| crystal | symmetry | method | interband contribution to ε_2 at 1.5 eV |
|---|---|---|---|
| LaFeMo2 | P4mm, #99 | ML-r2SCAN | 36.7 |
| YHoScCS | Amm2 | ML-r2SCAN | 10.2 |
| BiSr2In4 | Fmmm | ML-r2SCAN | 28.2 |
| CaLa4Se5 | I4/m, #87 | ML-r²SCAN+rVV10 | 2.21 |
| CaNiSn3 | Cmmm | ML-r2SCAN | 20.0 |
| HfZrZnAl | I-4m2, #119 | ML-r2SCAN | 21.7 |
| Mg3CdZn8 | P3m1 | ML-r2SCAN | 51.9 |
| MgCrAl2 | Fm-3m, #225 | ML-r2SCAN | 24.9 |
| Cu2Se3In4 | C2/m, #12 | ML-r2SCAN | 15.2 |
| Ti9AlGa2N6 | I4_1/amd, #141 | ML-r2SCAN | 28.3 |
| V4PtAu | P4/mcc, #124 | ML-r2SCAN | 36.1 |
| Pu2GaSn2 | C2/m, #12 | ML-r2SCAN | 22.9 |
| ScMg8Pd6 | R-3, #148 | ML-r2SCAN | 15.3 |
| ScTi2Ru3 | Cmmm, #65 | ML-r2SCAN | 16.9 |
| Ru14AlSn | P4/mmm | ML-r2SCAN | 59.5 |
| Ni3Cu4Zn | P4mm, #99 | ML-r2SCAN | 25.1 |
| VMoRh6 | P-6m2, #187 | ML-r2SCAN | 55.0 |
| ErAgPb | F-43m, #216 | ML-r2SCAN | 21.8 |
| Ni4Cu3Ge2 | C2/m, #12 | ML-r2SCAN | 18.9 |
| Al6ZnIr2Rh2 | Fmm2, #42 | ML-r2SCAN | 21.2 |
| HfTaIr6 | Fm-3m, #225 | ML-r2SCAN | 21.5 |
| Y2Pd4AgGa3 | P-4m2, #115 | ML-r2SCAN | 17.3 |
| Ca2PbZn2 | P4/mbm, #127 | ML-r2SCAN | 25.2 |
| Y2PdSn | P4/mmm, #123 | ML-r2SCAN | 21.6 |
| BaLa3Cu | Pm-3m, #221 | ML-r2SCAN | 25.3 |
| YGa16IrPd4 | C2/m, #12 | ML-r2SCAN | 37.1 |
| Ca4Nb3O10 | I4/mmm | ML-r2SCAN | 0.80 |
| BaCu3P | P4/nmm | ML-r2SCAN | 12.3 |
| ScMg4Zr5 | P4/mmm | ML-r2SCAN | 29.2 |
| TaCo4In | F-43m, #216 | ML-r2SCAN | 34.1 |
| Pt8AuSb2 | C2/m, #12 | ML-r2SCAN | 32.1 |
| Y3Au2Ge4 | C2/m, #12 | ML-r2SCAN | 22.0 |